# A fitted model's guesses for known or invented materials (not first-principles results)

ML-DFT-r2SCAN run on ScZn in No. 221 finished: average linear thermal expansivity at T = 300 K = 13.0 ppm/K
ML-DFT-r2SCAN run on ErCo3B2 (10-10) in No. 191 finished: work function Φ = 4.11 eV
ML-r²SCAN with HSE06's shift run on amorphous titanium zinc oxide (Ti0.58Zn0.42O1.58) (remark: a learned potential made the glass; this method failed a lab check) finished: predicted optical band gap (Tauc) = 4.05 eV
ML-r²SCAN+rVV10 run on ordered TlMg2In0.8Ga0.2Te4 (001) in No. 4 finished: γ_surf = 0.31 J/m²
ML-DFT-r2SCAN run on W-Ti-Co glass (44 at.% Ti and 9 at.% Co, balance W) (remark: a learned potential made the glass) finished: formation energy per atom (E_form) = 0.18 eV per atom
ML-DFT-r2SCAN run on Co-C-Zr glass (35 at.% C and 27 at.% Zr, balance Co) (remark: a learned potential made the glass; the modulus is about 15% above a fully relaxed glass's) finished: E-modulus = 162 GPa
ML-DFT-HSE06 run on Nb2Se9 in No. 2, point defect P(Se) (remark: further charges may be stable) finished: (0/-) level relative to the valence band maximum = 0.82 eV
ML-DFT-r2SCAN run on NbCr2 on GaN(0001) finished: interface energy E_int = 1.07 J/m²
ML-DFT-r2SCAN run on Mg2Pd3Sn in No. 164 finished: bare plasma frequency ω_pl = 6.52 eV
ML-r²SCAN+rVV10 with HSE06 band edges run on Mo2B(001) deposited on tetragonal BaTiO3(100) (remark: this method failed a lab check) finished: barrier height Φ_Bn = 0.27 eV
ML-DFT-r2SCAN run on Zr2Rh6N3O2 in R-3m, neutral O vacancy, O-rich finished: ΔE_f = 3.09 eV
ML-DFT-r2SCAN run on AlN in No. 186, point defect Fe(Al) (remark: further charges may be stable) finished: (+/0) level relative to the valence band maximum = 0.76 eV